Estimates from a network trained on simulations for possibly hypothetical materials (not calculations):

Calculations on lead uranate [Pbcm, No. 57] with ML-r2SCAN shifted to the HSE06 gap yield a birefringence at long wavelengths of 0.076.
With ML-r2SCAN+U shifted to the HSE06 gap, we obtain for LiO4ScV [C2/m, No. 12] a birefringence at long wavelengths of 0.145.
With ML-r2SCAN+rVV10 shifted to the HSE06 gap, we obtain for Ca2Se4Sn [P-42_1m, No. 113] a birefringence at long wavelengths of 0.057.
With ML-r2SCAN shifted to the HSE06 gap, we obtain for O4TaTl [Pnc2, No. 30] a birefringence at long wavelengths of 0.123.